Neural-network predictions for real and hypothetical materials (not first-principles results).

With ML-r2SCAN+rVV10 with HSE06 band edges, we obtain for V (110) on rhombohedral InSe (0001) (remark: this method failed a lab check) an electron barrier of 0.6 eV.
Calculations on Cmcm ScSi(010) on F-43m CdS(110) with ML-r2SCAN+rVV10 with HSE06 band edges (remark: this method failed a lab check) yield an electron barrier of 0.1 eV.